A fitted model's guesses for materials that may not exist:

[ML-r²SCAN+rVV10 with HSE06 band edges] C17H15CuNO4 (P-1), selenium replacing hydrogen (SeH), under the most favorable growth conditions for the defect (remark: further charges may be stable): defect formation energy E^f for a mid-gap Fermi level = 2.05 eV
[ML-r²SCAN with HSE06 band edges] Sn2YSbO6 (Fm-3m), Sn on Y's site, in the growth that favours it most (remark: further charges may be stable): defect formation energy E^f for a mid-gap Fermi level = 0.45 eV
[ML-r²SCAN with HSE06 band edges] diamond (carbon), substitutional phosphorus atom (PC), under the most favorable growth conditions for the defect (remark: further charges may be stable): defect formation energy E^f for a mid-gap Fermi level = 4.92 eV
[ML-r²SCAN+rVV10 with HSE06 band edges] ordered Ga0.75Al0.25Sb (P-43m), antimony antisite on the gallium site (SbGa), under the most favorable growth conditions for the defect (remark: further charges may be stable): defect formation energy E^f for a mid-gap Fermi level = 1.55 eV
[ML-r²SCAN with HSE06 band edges] CaS (Fm-3m), Lu on Ca's site, in the growth that favours it most (remark: further charges may be stable): defect formation energy E^f for a mid-gap Fermi level = -1.15 eV
[ML-r²SCAN with HSE06 band edges] rhombohedral B6Au (R-3m), N dopant on an Au site, growth conditions most conducive to defect formation (remark: further charges may be stable): defect formation energy E^f for a mid-gap Fermi level = 3.23 eV
[ML-r²SCAN with HSE06 band edges] Bi3Ga5O12 (Ia-3d), boron replacing gallium (BGa), under the most favorable growth conditions for the defect (remark: further charges may be stable): defect formation energy E^f for a mid-gap Fermi level = 1.17 eV
[ML-r²SCAN with HSE06 band edges] Be2ThB2O7 (Pmn21), silicon replacing boron (SiB), under the most favorable growth conditions for the defect (remark: further charges may be stable): defect formation energy E^f for a mid-gap Fermi level = 0.57 eV
[ML-r²SCAN with HSE06 band edges] CaSnO3 (calcium stannate) (P21/c), cobalt replacing tin (CoSn), under the most favorable growth conditions for the defect (remark: further charges may be stable): defect formation energy E^f for a mid-gap Fermi level = 1.22 eV
[an ML model of the study of a defect (r²SCAN, against HSE06's band edges)] Sr4Zr3O10 (I4/mmm), nitrogen replacing oxygen (NO) (remark: further charges may be stable): defect formation energy for a midgap Fermi level, minimized over the allowed atomic chemical potentials = 1.43 eV
[ML-r²SCAN+rVV10 with HSE06 band edges] Ag2ZnSnS4 (I-42m), Zn on Sn's site, in the growth that favours it most (remark: further charges may be stable): defect formation energy E^f for a mid-gap Fermi level = 1.44 eV
[ML-r²SCAN with HSE06 band edges] Cr2(TeO3)3 (P63/m), tellurium monovacancy (VTe), under the most favorable growth conditions for the defect (remark: further charges may be stable): defect formation energy E^f for a mid-gap Fermi level = 3.67 eV
[an ML model of the study of a defect (r²SCAN, against HSE06's band edges)] NdGeSbO6 (P312), nitrogen replacing oxygen (NO) (remark: further charges may be stable): defect formation energy for a midgap Fermi level, minimized over the allowed atomic chemical potentials = 3.42 eV
[ML-r²SCAN+rVV10 with HSE06 band edges] Sm3Au3Bi4 (I-43d), Zr on Bi's site, in the growth that favours it most (remark: further charges may be stable): defect formation energy E^f for a mid-gap Fermi level = 2.09 eV
[an ML model of the study of a defect (r²SCAN+rVV10, against HSE06's band edges)] MoS2 (molybdenum disulfide) (P63/mmc), germanium replacing sulfur (GeS) (remark: further charges may be stable): defect formation energy for a midgap Fermi level, minimized over the allowed atomic chemical potentials = 1.71 eV
[ML-r²SCAN with HSE06 band edges] ScNbO4 (C2/c), Sc on Nb's site, in the growth that favours it most (remark: further charges may be stable): defect formation energy E^f for a mid-gap Fermi level = 0.07 eV
[an ML model of the study of a defect (r²SCAN, against HSE06's band edges, with one trapped carrier's self-interaction removed)] RbTi2(PO4)3 (P31m), tungsten replacing titanium (WTi) (remark: further charges may be stable): defect formation energy for a midgap Fermi level, minimized over the allowed atomic chemical potentials = -0.87 eV
[an ML model of the study of a defect (r²SCAN, against HSE06's band edges)] KSb3O5 (P21/c), hydrogen interstitial (H_i) (remark: further charges may be stable): defect formation energy for a midgap Fermi level, minimized over the allowed atomic chemical potentials = 0.74 eV
[ML-r²SCAN with HSE06 band edges] AgInO(AsO4) (P-1), nitrogen replacing oxygen (NO), under the most favorable growth conditions for the defect (remark: further charges may be stable): defect formation energy E^f for a mid-gap Fermi level = 3.92 eV
[an ML model of the study of a defect (r²SCAN+rVV10, against HSE06's band edges)] Ba3SiS5 (Pnma), Na on Ba's site (remark: further charges may be stable): defect formation energy for a midgap Fermi level, minimized over the allowed atomic chemical potentials = -0.54 eV
[ML-r²SCAN+rVV10 with HSE06 band edges] Ta2Ca2S7 (Imm2), bismuth replacing sulfur (BiS), under the most favorable growth conditions for the defect (remark: further charges may be stable): defect formation energy E^f for a mid-gap Fermi level = 1.67 eV
[an ML model of the study of a defect (r²SCAN, against HSE06's band edges, with one trapped carrier's self-interaction removed)] Ba3SnO5 (P4/ncc), K on Ba's site (remark: further charges may be stable): defect formation energy for a midgap Fermi level, minimized over the allowed atomic chemical potentials = -0.27 eV
[ML-r²SCAN+rVV10 with HSE06 band edges] BaO (barium oxide) (Fd-3m), barium interstitial (Ba_i), under the most favorable growth conditions for the defect (remark: further charges may be stable): defect formation energy E^f for a mid-gap Fermi level = 2.54 eV
[an ML model of the study of a defect (r²SCAN+rVV10, against HSE06's band edges)] ordered AlSb0.75As0.25 (P-43m), iridium replacing aluminum (IrAl) (remark: further charges may be stable): defect formation energy for a midgap Fermi level, minimized over the allowed atomic chemical potentials = 3.35 eV
[ML-r²SCAN with HSE06 band edges] Ca2ZnO3 (Cmc21), F on O's site, in the growth that favours it most (remark: further charges may be stable): defect formation energy E^f for a mid-gap Fermi level = -0.14 eV
[ML-r²SCAN+rVV10 with HSE06 band edges] GeSiS3 (P21/c), phosphorus replacing sulfur (PS), under the most favorable growth conditions for the defect (remark: further charges may be stable): defect formation energy E^f for a mid-gap Fermi level = 0.89 eV
[ML-r²SCAN with HSE06 band edges] LiGeSe2 (P-1), nitrogen replacing selenium (NSe), under the most favorable growth conditions for the defect (remark: further charges may be stable): defect formation energy E^f for a mid-gap Fermi level = 2.34 eV
[ML-r²SCAN with HSE06 band edges] Ca3Cu2Zn2As4 (P-3m1), aluminum replacing zinc (AlZn), under the most favorable growth conditions for the defect (remark: further charges may be stable): defect formation energy E^f for a mid-gap Fermi level = 0.74 eV
[an ML model of the study of a defect (r²SCAN+rVV10, against HSE06's band edges)] Zn4Te3Se (P-43m), Li on Zn's site (remark: further charges may be stable): defect formation energy for a midgap Fermi level, minimized over the allowed atomic chemical potentials = -0.07 eV
[ML-r²SCAN+rVV10 with HSE06 band edges] BaP3 (C2/m), silicon replacing phosphorus (SiP), under the most favorable growth conditions for the defect (remark: further charges may be stable): defect formation energy E^f for a mid-gap Fermi level = 1.14 eV
[ML-r²SCAN with HSE06 band edges] ZnSnO3 (R-3), N on O's site, in the growth that favours it most (remark: further charges may be stable): defect formation energy E^f for a mid-gap Fermi level = 2.94 eV
[ML-r²SCAN with HSE06 band edges] CuTaS3 (Pnma), copper monovacancy (VCu), under the most favorable growth conditions for the defect (remark: further charges may be stable): defect formation energy E^f for a mid-gap Fermi level = 0.75 eV